Machine-learning estimates for materials that may not exist (not calculations):

ML-r²SCAN with HSE06's shift gives Si–Mg–O–N glass (34.5 at.% Si, 6.6 at.% Mg, 25.3 at.% O and 33.6 at.% N) (remark: a learned potential made the glass; this method failed a lab check) a predicted band gap energy by the Tauc method of 5.0 eV. ML-r²SCAN with HSE06's shift gives amorphous Zr52Lu48 oxynitride with 50% N (remark: a learned potential made the glass; this method failed a lab check) a predicted band gap energy by the Tauc method of 3.1 eV. ML-r²SCAN with HSE06's shift gives Si–Te–O–N glass (29 at.% Si, 7.7 at.% Te, 43 at.% O and 20.3 at.% N) (remark: a learned potential made the glass; this method failed a lab check) a predicted band gap energy by the Tauc method of 3.6 eV. ML-r²SCAN with HSE06's shift gives GeSeS glass (atomic ratio Ge:Se:S = 5:91:4) (remark: a learned potential made the glass; this method failed a lab check) a predicted band gap energy by the Tauc method of 1.5 eV. ML-r²SCAN with HSE06's shift predicts that amorphous Ge20S66Te14 (remark: a learned potential made the glass; this method failed a lab check) has a predicted band gap energy by the Tauc method of 1.7 eV. ML-r²SCAN with HSE06's shift predicts that GeTeSe glass (atomic ratio Ge:Te:Se = 31:18:51) (remark: a learned potential made the glass; this method failed a lab check) has a predicted band gap energy by the Tauc method of 1.2 eV. ML-r²SCAN with HSE06's shift predicts that amorphous As20Ge13Te40Se27 (remark: a learned potential made the glass; this method failed a lab check) has a predicted band gap energy by the Tauc method of 0.9 eV. ML-r²SCAN with HSE06's shift predicts that GeAsSe glass (atomic ratio Ge:As:Se = 41:18:41) (remark: a learned potential made the glass; this method failed a lab check) has a predicted band gap energy by the Tauc method of 0.9 eV. ML-r²SCAN with HSE06's shift predicts that GeTeSe glass (atomic ratio Ge:Te:Se = 14:64:22) (remark: a learned potential made the glass; this method failed a lab check) has a predicted band gap energy by the Tauc method of 0.7 eV. ML-r²SCAN with HSE06's shift gives AlSbSeS glass (atomic ratio Al:Sb:Se:S = 36:15:13:36) (remark: a learned potential made the glass; this method failed a lab check) a predicted band gap energy by the Tauc method of 1.7 eV. ML-r²SCAN with HSE06's shift predicts that La$_{18.3}$Si$_{17.2}$B$_{1.1}$O$_{63.4}$ glass (remark: a learned potential made the glass; this method failed a lab check) has a predicted band gap energy by the Tauc method of 6.2 eV. ML-r²SCAN with HSE06's shift gives amorphous Sb41Nb59 (remark: a learned potential made the glass; this method failed a lab check) a predicted band gap energy by the Tauc method of 2.2 eV. ML-r²SCAN with HSE06's shift predicts that Ta$_{25}$Zn$_{6.2}$O$_{68.8}$ glass (remark: a learned potential made the glass; this method failed a lab check) has a predicted band gap energy by the Tauc method of 4.7 eV. ML-r²SCAN with HSE06's shift gives amorphous Hf96Ti4 oxide (remark: a learned potential made the glass; this method failed a lab check) a predicted band gap energy by the Tauc method of 4.8 eV. ML-r²SCAN with HSE06's shift predicts that amorphous C55Si39Ta6 oxide (remark: a learned potential made the glass; this method failed a lab check) has a predicted band gap energy by the Tauc method of 6.0 eV. ML-r²SCAN with HSE06's shift predicts that Ta$_{25.3}$Hf$_2$Si$_{1.7}$O$_{70.9}$ glass (remark: a learned potential made the glass; this method failed a lab check) has a predicted band gap energy by the Tauc method of 4.7 eV. ML-r²SCAN with HSE06's shift predicts that Ti$_{20.8}$Nb$_{10.7}$O$_{68.5}$ glass (remark: a learned potential made the glass; this method failed a lab check) has a predicted band gap energy by the Tauc method of 4.0 eV. ML-r²SCAN with HSE06's shift predicts that Al$_{15.4}$Si$_{13.6}$Zr$_{6.8}$O$_{64.1}$ glass (remark: a learned potential made the glass; this method failed a lab check) has a predicted band gap energy by the Tauc method of 5.7 eV. ML-r²SCAN with HSE06's shift gives GeSbSeS glass (atomic ratio Ge:Sb:Se:S = 2:61:26:11) (remark: a learned potential made the glass; this method failed a lab check) a predicted band gap energy by the Tauc method of 0.5 eV. ML-r²SCAN with HSE06's shift gives Zr–Si–O–N glass (24.2 at.% Zr, 12.5 at.% Si, 43 at.% O and 20.3 at.% N) (remark: a learned potential made the glass; this method failed a lab check) a predicted band gap energy by the Tauc method of 3.7 eV. ML-r²SCAN with HSE06's shift gives amorphous Si71B24Ti5 oxynitride with 46% N (remark: a learned potential made the glass; this method failed a lab check) a predicted band gap energy by the Tauc method of 3.8 eV. ML-r²SCAN with HSE06's shift gives Si–Ta–Sr–O–N glass (24.1 at.% Si, 13 at.% Ta, 2.4 at.% Sr, 15.1 at.% O and 45.4 at.% N) (remark: a learned potential made the glass; this method failed a lab check) a predicted band gap energy by the Tauc method of 3.4 eV. ML-r²SCAN with HSE06's shift predicts that amorphous La54Fe24Ge22 oxide (remark: a learned potential made the glass; this method failed a lab check) has a predicted band gap energy by the Tauc method of 4.6 eV. ML-r²SCAN with HSE06's shift predicts that Al$_{38.1}$Ti$_{1.6}$O$_{60.3}$ glass (remark: a learned potential made the glass; this method failed a lab check) has a predicted band gap energy by the Tauc method of 4.4 eV.